These notes report only estimates from a machine-learned model of what the named methods would give, not calculations or measurements. Some random noise has been added.

Based on ML-predicted hybrid DFT (HSE06), the binding energy of the complex for neutral defects (positive = bound) for a nearest-neighbor $\mathrm{S_{F}}$–$\mathrm{Li_{i}}$ pair in fluorite calcium fluoride is estimated at 5.5 eV.
What does ML-predicted hybrid DFT (HSE06) give for the binding energy of the complex (positive means attraction) for neutral defects of a complex of a substitutional H impurity at the Se site and Li in an interstitial position in 2H-tungsten(IV) selenide? 1.3 eV.
The value we adopt for the ML-predicted DFT (r2SCAN) interface segregation energy (lowest-energy interface site minus semiconductor bulk site) of the Au_i defect at the interface between BaGe₆ and Si(110) (remark: an idealized interface) is -3.0 eV.
In this work, the binding energy (positive if they attract) (between neutral defects) for a Zr–Pd defect pair (ZrGe–PdGe) in zinc-blende Si$_{0.5}$Ge$_{0.5}$ (F-43m, chemically ordered alloy) at the ML-predicted hybrid DFT (HSE06) level is 0.91 eV.
Note that the ML-predicted hybrid DFT (HSE06) binding energy (positive if they attract) (between neutral defects) for an oxygen–chlorine defect pair (O_{As}–Cl_{As}) in zinc-blende aluminum arsenide (F-43m) is about 1.0 eV.
Using ML-predicted DFT (r2SCAN), we find that the segregation energy (negative when the best interface site is more stable than a site inside the semiconductor) for an extra N atom between lattice sites at the junction of Pt₂Sn₃ (relaxed from COD 1522860) and Si(001) (remark: an idealized interface) is about -2.1 eV.
For Au(001) on lithium niobate-type LiTaO₃(101̄0) with C impurities at 6.4e14 cm⁻² trapped beneath the film (remark: not checked against measurements), the interfacial work of separation (both surfaces relaxed, impurity retained by the one that binds it more strongly) at the ML-predicted DFT (r2SCAN) level of theory is 0.01 J/m2.
With ML-predicted hybrid DFT (HSE06), the interstitial binding energy (relative to the existing neutral cluster and a distant neutral interstitial, positive if bound) for the In2V complex in Si-I with an extra Pd atom between lattice sites attached is 2.1 eV.
We consider a Cu-on-Ge substitution adjacent to a Ge monovacancy in zinc-blende Si₀.₅Ge₀.₅ (ordered mixed crystal), for which the ML-predicted hybrid DFT (HSE06) binding energy Eb for neutral defects (energy cost of separating the pair) is 1.2 eV.
